Properties predicted by machine learning for materials that may not exist (not calculations)

With ML-r2SCANh, of the electrons alone, at long wavelengths, we obtain for AlSiAgSe$_4$ (I$\bar{4}$2d) a n of 2.42.
Calculations on Cu4GeO4 (Immm) with ML-r2SCAN, of the electrons alone, at long wavelengths yield a n of 2.56.
With ML-HSE06, we obtain for NaPb$_2$IO$_6$ (Fm$\bar{3}$m) a n of 2.10.
Calculations on La3CuSnSe7 (P63, #173) with ML-HSE06 yield a n of 2.76.
Calculations on ZnS$_2$O$_6$F$_2$ (P$\bar{3}$) with ML-r2SCAN and r2SCAN+rVV10 yield a n of 1.521.
Calculations on Ca3PdO5 (Pnma) with ML-HSE06 yield a n of 2.21.
Calculations on RbCu$_2$TaSe$_4$ (Ama2) with ML-r2SCAN and r2SCAN+rVV10 yield a n of 2.33.
Calculations on CaLaGa3S7 (P21) with ML-r²SCAN yield a n of 2.31.
Calculations on Gd$_2$MnZrS$_6$ (P2$_1$/c) with ML-r2SCAN and HSE06 yield a n of 2.73.
Calculations on SrSnSi$_3$O$_9$ (P$\bar{6}$c2) with ML-HSE06 yield a n of 1.628.
Calculations on NdTaS4 (C2/c) with ML-HSE06 yield a n of 2.54.
Calculations on SrYAgTe$_3$ (Cmcm) with ML-HSE06 yield a n of 2.78.